Approximate values from a learned model for possibly hypothetical materials

## hexagonal LaGdH2Cl4 (P-6m2, No. 187)
ML-r2SCAN+rVV10 results
effective hole mass: 3.01 m₀

## orthorhombic RaLaCuS3 (Cmcm, No. 63)
ML-r2SCAN results
effective hole mass: 1.74 m₀

## tetragonal MgZnGe2P4 (I-4, No. 82)
ML-r2SCAN results
effective hole mass: 0.47 m₀

## rhombohedral Ti2Mn2SiO9 (R-3m, No. 166)
ML-r2SCAN results
effective hole mass: 3.7 m₀